Provenance: each value below was estimated by a machine-learned model emulating the named method, and none was calculated or measured. Some random noise has been added.

When Au(001) on IrO2(110) (rutile structure) with S at a coverage of 1.11 ML between them (remark: this method has passed no lab check, and failed one on pairs that react) is treated with estimated r2SCAN+rVV10, the work of separation (relaxed separated slabs minus the joined interface, per unit area, with the impurity on its preferred side) is 1.00 J/m2.
The predicted interfacial segregation energy (energy at the preferred interface site, taking the semiconductor interior as zero) for Cd (hcp) on Si(111) with the Zr_i defect at the interface (remark: an idealized interface), using estimated r2SCAN, is -1.7 eV.
The value we adopt for the estimated HSE06 pair dissociation energy (energy needed to split the neutral pair into isolated neutral defects) of a single Fe atom replacing Hf and an interstitial S atom side by side in HfO2 (Pca21) is 4.2 eV.
We consider the Au_i defect adjacent to the Al-on-In substitution in bixbyite In2O3, for which the estimated HSE06 binding energy (drop in energy from two distant neutral defects to one neutral pair) is 0.4 eV.
Applied to a substitutional Mg atom at the junction of BaGe (relaxed from COD 2311050) and Si(001) (remark: an idealized interface), estimated r2SCAN gives the segregation energy (dopant energy at the best interface site minus that inside the semiconductor) as about -2.5 eV.
Applied to a complex of a single Pd atom replacing Si and an interstitial Cu atom at nearest-neighbour separation in SiGe, ordered as zinc blende (the real alloy is random), estimated HSE06 gives the pair binding energy (neutral charge states, negative if unbound) as 1.8 eV.
Note on the nearest-neighbour configuration of Sc on the Hf sublattice and interstitial Ru in HfO2 (P21/c): defect-pair binding energy (all species neutral, positive for attraction) with estimated HSE06 is about 5.24 eV.
Estimated relaxed work of adhesion for Ag(111) on rhombohedral perovskite-type LaAlO3(10-14) with an amount of Ti equivalent to 1 ML trapped beneath the film (remark: not checked against measurements) (estimated r2SCAN): 2.4 J/m2.
Using estimated HSE06, we find that the pairing energy (isolated neutral defects minus neutral pair, positive if bound) for the nearest-neighbour configuration of an interstitial C atom and Hf substituting for Si in zircon, ZrSiO4 is 1.25 eV.
Question: For a defect pair in germanium with the Ag-on-Ge substitution next to the Bi_Ge substitutional defect, what is the pair dissociation energy (energy needed to split the neutral pair into isolated neutral defects) in estimated HSE06? Answer: 1.1 eV.
Method: estimated r2SCAN+rVV10; property: relaxed work of separation (impurity left on the energetically preferred surface); structure: the Cu(111)/Sc-ended ScB2(0001) (aluminium diboride structure) boundary decorated with 7.8e14 atoms/cm² of H (remark: this method has passed no lab check, and failed one on pairs that react); value: about 2.3 J/m2.
For the Mo interstitial bound to a vacancy decorated with two Be on adjacent substitutional sites in germanium (remark: all defects neutral), the interstitial trapping energy at the estimated HSE06 level of theory is about 2.56 eV.
The short answer is that the estimated HSE06 pairwise binding energy for an interstitial vanadium atom paired with a single Zr atom replacing Si at nearest-neighbour distance in SiGe, ordered as zinc blende (the real alloy is random) (remark: all defects neutral) is 1.4 eV.
This section concerns an extra Al atom between lattice sites attached to a dopant-vacancy complex of composition Ga3V in Si (remark: all defects neutral), whose binding energy of the added interstitial in estimated HSE06 is 3.38 eV.
Checked the estimated HSE06 total association energy (energy released when the vacancy and all dopants come together, all species neutral) for the vacancy-centred Ga3NV cluster in germanium and got 3.1 eV.
Note on the complex formed when an extra Sc atom between lattice sites joins the dopant-decorated vacancy AsV in silicon: incremental binding energy (separate cluster and interstitial minus the combined complex, all neutral) with estimated HSE06 is about 3.4 eV.
We consider Ge (Fd-3m) containing interstitial Li attached to a single NV defect, for which the estimated HSE06 incremental binding energy (separate cluster and interstitial minus the combined complex, all neutral) is about 2.48 eV.
Using estimated r2SCAN, we find that the segregation energy per atom (most stable interface position minus a position inside the semiconductor) for S occupying one Si site sitting between the Ti3Rh5 film and the SiGe(001) surface (remark: an idealized interface) is -2.0 eV.
